Values estimated by a neural network for materials that may not exist

CaAl2Se4 (No. 97)
functional: ML-HSE06
predicted energy band gap: 3.73 eV

B5H6CrTe8 (Fdd2)
functional: ML-HSE06
predicted energy band gap: 1.29 eV

C4H2N3O4Rb (P21/c)
functional: ML-HSE06
predicted energy band gap: 4.54 eV

Pr6Nb4Si7Pb3Se8S24 (P3m1)
functional: ML-HSE06
remark: 4f levels left out
predicted energy band gap: 1.08 eV

ScSb3O9 (P21/m)
functional: ML-HSE06
predicted energy band gap: 3.32 eV

Ba2(O2)F2 (No. 15)
functional: ML-HSE06
predicted energy band gap: 5.08 eV

K2CrTe2F16 (No. 13)
functional: ML-HSE06
predicted energy band gap: 2.99 eV

Mg2Nb2O7 (No. 2)
functional: ML-HSE06
predicted energy band gap: 5.12 eV

Li3Y2AlN4 (No. 164)
functional: ML-HSE06
predicted energy band gap: 2.64 eV

KCuAlO3 (Pmma)
functional: ML-HSE06
predicted energy band gap: 3.71 eV

AgBiSb2Te2 (No. 189)
functional: ML-HSE06
predicted energy band gap: 0.00 eV

Nb10CuSe6S16Cl (Imma)
functional: ML-HSE06
predicted energy band gap: 0.00 eV

HgNpCl6 (Immm)
functional: ML-HSE06
predicted energy band gap: 3.09 eV

Cs3SrGeF9 (No. 194)
functional: ML-G0W0 with spin-orbit coupling
predicted energy band gap: 10.45 eV

Mg3IrIn8Sn4Bi16 (I-4m2)
functional: ML-HSE06
predicted energy band gap: 0.00 eV

C15H9I2N (P-1)
functional: ML-HSE06+D3
predicted energy band gap: 2.98 eV

columbite-type nickel niobate
functional: ML-DD-r2SCANH with spin-orbit coupling
predicted energy band gap: 4.45 eV

Sc2Zn3Ni3B4O15 (No. 9)
functional: ML-HSE06
predicted energy band gap: 4.79 eV

LiY2IrO6 (No. 14)
functional: ML-HSEsol
predicted energy band gap: 1.53 eV

Ge11Cd4SiTe16 (No. 121)
functional: ML-HSEsol
predicted energy band gap: 0.83 eV

Ag11Mg11Fe3AlO3F39 (P3)
functional: ML-HSE06
predicted energy band gap: 2.80 eV

Tl24Mg3BeBr32 (No. 221)
functional: ML-HSEsol
predicted energy band gap: 2.84 eV

PaO(BO3) (Amm2)
functional: ML-HSE06
predicted energy band gap: 4.78 eV

(PI4)(PF6) (No. 85)
functional: ML-HSE06
predicted energy band gap: 2.95 eV